In place of calculations or measurements, all entries below give a machine-learned model's estimate of what the named method would yield. Some random noise has been added.

Property: relaxed separation work; system: Ru(0001) on BiOCl(001) (matlockite structure) with Cr at a coverage of 0.42 ML between them (remark: not checked against measurements); ML-estimated r2SCAN value: about 0.82 J/m².
Entry for interstitial O at the interface of VRh3 (relaxed from COD 1523066) on SiGe(001) (remark: an idealized interface): ML-estimated r2SCAN segregation energy (energy change on moving the dopant from inside the semiconductor to its most stable interface site) = -0.45 eV.
System: an extra Sc atom between lattice sites at the interface of Si(110) with an overlayer of PtGe2 (remark: an idealized interface); functional: ML-estimated r2SCAN; segregation energy per dopant atom: -3.4 eV.
The pairwise binding energy for the first-neighbour pair formed by Zn on a host lattice site and substitutional Sc in silicon (remark: all defects neutral), according to ML-estimated HSE06, is 1.71 eV.
Entry for a single Cr interstitial trapped by the Ga3V cluster in Ge (Fd-3m): ML-estimated HSE06 trap binding energy (last interstitial only, all species neutral, positive if trapped) = 2.7 eV.
Turning to the Be4V complex in Si with Al at an interstitial site attached, the ML-estimated HSE06 sequential binding energy (energy with which the preformed neutral cluster holds one further neutral interstitial) amounts to 2.9 eV.
For an interface holding 0.60 ML of H between Rh(111) and orthorhombic perovskite-type LaScO3(001) (remark: this method failed a lab check: a work of adhesion's change between two substrates), we find the ML-estimated r2SCAN+rVV10 relaxed work of separation to be 1.17 J/m².
Modelling an overlayer of TiN(001) on TaN-ended Ta2N(11-21) (ε-Fe2N structure) with Cl at a coverage of 0.33 ML at the buried interface (remark: this method has passed no lab check, and failed one on pairs that react) with ML-estimated r2SCAN+rVV10, one finds that the interfacial work of separation is about 0.6 J/m2.
Within ML-estimated HSE06, the interstitial trapping energy (energy before capture minus energy after, neutral charge states throughout) for the O_i defect bound to a complex of one vacancy and one N on adjoining lattice sites in Ge comes to 2.1 eV.
The ML-estimated HSE06 number for the defect-defect binding energy of the nearest-neighbour pair of the H interstitial and an interstitial Ni atom in germanium (remark: all defects neutral) is about 1.61 eV.
For a system consisting of substitutional In located at the Si(001)/Sb (arsenic type) boundary (remark: an idealized interface), the ML-estimated r2SCAN segregation energy (dopant energy at the best interface site minus that inside the semiconductor) is about -0.95 eV.
Estimated binding energy (energy released when two neutral defects form a neutral pair) for a vacant Te site and an extra C atom on the monolayer in adjacent positions in the monolayer MoTe2 lattice (ML-estimated HSE06): 2.7 eV.
Modelling the nearest-neighbour configuration of Ti at an interstitial site and the Al_Zn substitutional defect in zinc-blende ZnSe with ML-estimated HSE06, one finds that the binding energy (cost of moving the two defects far apart, all species neutral) is 0.6 eV.
If you need the segregation energy (dopant energy at the best interface site minus that inside the semiconductor) for the N interstitial located at the Si(001)/V3Ir boundary (remark: an idealized interface), ML-estimated r2SCAN gives -2.19 eV.
The table lists the ML-estimated HSE06 defect-defect binding energy for Si on a host lattice site next to the Sb-on-Ge substitution in Ge (remark: all defects neutral) as 0.4 eV.
